tetragonal Rb2SrF4 (space group No. 139) by ML-r²SCAN + spin-orbit coupling => conduction-band spin splitting 0 meV
monoclinic Pa2NbTeSe2I9 (space group No. 14) by ML-r²SCAN + spin-orbit coupling => conduction-band spin splitting 0 meV
triclinic C10H12N4O5 (space group No. 2) by ML-r²SCAN + spin-orbit coupling => conduction-band spin splitting 0 meV
hexagonal Mg2ZnAlN3 (space group No. 194) by ML-r²SCAN + spin-orbit coupling => conduction-band spin splitting 0 meV
LaAgPF (space group P4/nmm) by ML-r²SCAN + spin-orbit coupling => conduction-band spin splitting 0 meV
monoclinic C10H16MgO14 (space group No. 10) by ML-r²SCAN + spin-orbit coupling => conduction-band spin splitting 0 meV
rhombohedral Rb3MoN3 (space group No. 166) by ML-r²SCAN + spin-orbit coupling => conduction-band spin splitting 0 meV
tetragonal NH4Al(HPO3)2 (space group No. 88) by ML-r²SCAN + spin-orbit coupling => conduction-band spin splitting 0 meV
trigonal CsAl(SeO4)2 (space group No. 147) by ML-r²SCAN + spin-orbit coupling => conduction-band spin splitting 0 meV
Ca4PCl5 (space group Immm) by ML-r²SCAN + spin-orbit coupling => conduction-band spin splitting 0 meV
triclinic C11H16N2O2SiW (space group No. 2) by ML-r²SCAN + spin-orbit coupling => conduction-band spin splitting 0 meV
monoclinic La3YAl2Co2O12 (space group No. 13) by ML-r²SCAN + spin-orbit coupling => conduction-band spin splitting 0 meV
Sr2CaIn2P4 (space group C2/m) by ML-r²SCAN + spin-orbit coupling => conduction-band spin splitting 0 meV
orthorhombic RbSeO2Cl (space group No. 63) by ML-r²SCAN + spin-orbit coupling => conduction-band spin splitting 0 meV
orthorhombic CsRbAu2S2 (space group No. 38) by ML-r²SCAN + spin-orbit coupling => conduction-band spin splitting 7 meV
monoclinic K2SrCeS4 (space group No. 10) by ML-r²SCAN + spin-orbit coupling => conduction-band spin splitting 0 meV
C17H17N3S (space group Pna21) by ML-r²SCAN + spin-orbit coupling => conduction-band spin splitting 0 meV
triclinic RbKSnO3 (space group No. 2) by ML-r²SCAN + spin-orbit coupling => conduction-band spin splitting 0 meV
triclinic Al4Sn3O12 (space group No. 1) by ML-r²SCAN + spin-orbit coupling => conduction-band spin splitting 0 meV
trigonal MgAl2GeSe5 (space group No. 144) by ML-r²SCAN + spin-orbit coupling => conduction-band spin splitting 2 meV
RbAmSiS4 (space group P21/m) by ML-r²SCAN + spin-orbit coupling => conduction-band spin splitting 0 meV
Y2GeO4Se (space group P-1) by ML-r²SCAN + spin-orbit coupling => conduction-band spin splitting 0 meV
monoclinic TlGa5S8 (space group No. 8) by ML-r²SCAN + spin-orbit coupling => conduction-band spin splitting 49 meV
NbO(PO4) (space group Fddd) by ML-r²SCAN + spin-orbit coupling => conduction-band spin splitting 0 meV